ML-r2SCAN gives Ni<sub>4</sub>P<sub>6</sub>ON<sub>12</sub> (space group I-43m, #217) (300 K) a thermal diffusivity due to phonons of 9.4 mm²/s.
ML-r2SCAN predicts that Na<sub>2</sub>PtS<sub>2</sub> (sodium platinum sulfide) (space group Cmc2<sub>1</sub>, #36) (300 K) has a thermal diffusivity due to phonons of 1.45 mm²/s.
ML-r²SCAN+rVV10 gives LaPa<sub>2</sub>InSe<sub>8</sub> (lanthanum protactinium indium selenide) (space group C2/m, #12) (300 K) a thermal diffusivity due to phonons of 1.07 mm²/s.
ML-r²SCAN+U gives AlBO<sub>3</sub> (space group R-3c, #167) (300 K) a thermal diffusivity due to phonons of 14.8 mm²/s.
ML-r2SCAN predicts that AgNa<sub>4</sub>TeO<sub>6</sub> (space group C2/c, #15) (300 K) has a thermal diffusivity due to phonons of 1.29 mm²/s.
ML-r2SCAN predicts that Na4Zn3Cu6Sn2S15 (space group Imm2) (at 300 K) has a thermal diffusivity due to phonons of 0.71 mm²/s.
ML-r²SCAN+rVV10 predicts that Al5Sb3Se3 (space group Pmm2) (at 300 K) has a thermal diffusivity due to phonons of 7.7 mm²/s.
ML-r²SCAN+rVV10 predicts that AgMnInSe3 (space group Cm) (at 300 K) has a thermal diffusivity due to phonons of 0.65 mm²/s.
ML-r2SCAN gives AlAgSi<sub>2</sub>O<sub>6</sub> (space group C2/c, #15) (300 K) a thermal diffusivity due to phonons of 1.12 mm²/s.
ML-r2SCAN predicts that AgVF6 (space group P-1) (at 300 K) has a thermal diffusivity due to phonons of 0.52 mm²/s.
ML-r²SCAN+rVV10 predicts that RbAlS<sub>2</sub> (rubidium aluminum sulfide) (space group C2/c, #15) (300 K) has a thermal diffusivity due to phonons of 1.48 mm²/s.
ML-r²SCAN+rVV10 predicts that Tl<sub>2</sub>OsCl<sub>6</sub> (thallium osmium chloride) (space group Fm-3m, #225) (300 K) has a thermal diffusivity due to phonons of 0.327 mm²/s.
ML-r2SCAN predicts that Cu<sub>2</sub>Li<sub>4</sub>AsP (space group Pmn2<sub>1</sub>, #31) (300 K) has a thermal diffusivity due to phonons of 0.91 mm²/s.
ML-r²SCAN+U predicts that NiMoO<sub>4</sub> (nickel molybdenum oxide) (space group P-42<sub>1</sub>m, #113) (300 K) has a thermal diffusivity due to phonons of 2.11 mm²/s.
ML-r²SCAN+rVV10 gives Zn<sub>4</sub>TeSe<sub>3</sub> (space group Pmm2, #25) (300 K) a thermal diffusivity due to phonons of 7.5 mm²/s.
ML-r²SCAN+U predicts that SrSeO<sub>3</sub> (space group P1, #1) (300 K) has a thermal diffusivity due to phonons of 0.62 mm²/s.
ML-r2SCAN predicts that MgCu<sub>2</sub>SiS<sub>4</sub> (space group I-42m, #121) (300 K) has a thermal diffusivity due to phonons of 3.02 mm²/s.
ML-r2SCAN predicts that Cu<sub>7</sub>Y<sub>2</sub>SiP<sub>10</sub>I<sub>3</sub> (space group P2, #3) (300 K) has a thermal diffusivity due to phonons of 0.75 mm²/s.
ML-r2SCAN gives Zn8AsRhSe11 (space group P213) (at 300 K) a thermal diffusivity due to phonons of 1.34 mm²/s.
ML-r²SCAN+rVV10 gives MgBeSe<sub>2</sub> (magnesium beryllium selenide) (space group P-4m2, #115) (300 K) a thermal diffusivity due to phonons of 16.0 mm²/s.
ML-r2SCAN gives Ba8ZnCd7Ge8Sb8P8 (space group P1) (at 300 K) a thermal diffusivity due to phonons of 0.80 mm²/s.
ML-r2SCAN gives CaB<sub>4</sub>O<sub>6</sub>F<sub>2</sub> (space group P-1, #2) (300 K) a thermal diffusivity due to phonons of 0.92 mm²/s.
ML-r²SCAN+rVV10 gives MnGeS3 (space group P21/c) (at 300 K) a thermal diffusivity due to phonons of 1.17 mm²/s.
ML-r²SCAN+rVV10 gives In2Ge2Se3S3 (space group P-31m) (at 300 K) a thermal diffusivity due to phonons of 2.29 mm²/s.